Estimates, from a fitted model

For each compound: ML-estimated band gap [eV]; ML-estimated Debye temperature θ_D [kelvin]; ML-estimated bulk modulus B [gigapascals]; ML-estimated room-temperature thermal conductivity [W/(m K)]; ML-estimated volume per atom [Å³]
MoO4Te0.25W0.75, 1.24 374 125 4.8 13.18
Pr2MnZnO6, 2.02 410 166 2.3 11.73
Tl2Si2HgSe6, 1.87 145 25.0 0.39 27.4
SrAlFeH2O3, 2.52 468 77 2.6 11.12
Yb2Te3, 0.86 167 48.1 1.2 31.7
Pb0.73Sn0.001Te1.269, 0.27 149 36.9 0.79 33.1
InAs0.15P0.85, 1.21 291 66 16 25.8
BaNdPSeO8, 5.10 358 79 1.7 14.30
KLi2Sb (Fm-3m), 1.53 268 23.9 2.6 24.2
InHg7Se6Cl5 (P-1), 2.17 128 27.1 0.40 27.0
Li3Sb0.95Bi0.05, 1.35 348 27.6 2.9 18.51
PrP1.25Sb0.75 (Cmc21), 0.54 274 67 5.3 24.6
InNaS2O6, 4.82 310 33.7 2.0 13.98
YEr3S5.7O0.3, 2.39 287 82 1.5 22.1
RbCuS4, 1.68 214 21.2 1.1 23.9
K2Yb2Zr3O10, 4.04 463 127 3.5 13.77
Ho2Te3, 0.95 193 43.8 1.4 32.6
CsSb2, 0.67 132 15.9 0.78 42.7
Ba0.32Sr0.68Si2 (Pnma), 1.20 340 39.0 2.2 25.6
TlAsS (Pnma), 1.32 144 22.4 0.80 25.7
InSb0.13P0.87, 1.04 280 65 11 26.4
Cd0.96Co0.04O (P63mc), 2.41 299 134 5.8 13.80
Bi2.41Pr1.59Ti3O12 (Aea2), 3.64 386 102 1.1 12.84
Nb2Si0.99Ge0.01Te4, 0.33 216 49.7 1.6 26.0
Rb3CoBr2, 2.21 119 12.8 0.8 40.4
Y2In2Te5P2Se6, 1.25 169 27.3 0.79 29.2
RhSbSe, 0.74 329 128 7.4 19.59
Tm2SnO5, 4.46 399 147 3.7 13.58
Cs2MnTlBr7, 1.92 118 14.3 0.36 35.0
Eu2Mo3Se3.6O8.4 (Pba2), 1.66 240 49.3 2.4 17.94
Mg0.6Zn0.4O, 5.32 690 160 6.8 9.63
K0.9Rb0.1F, 10.24 311 31.2 3.1 19.68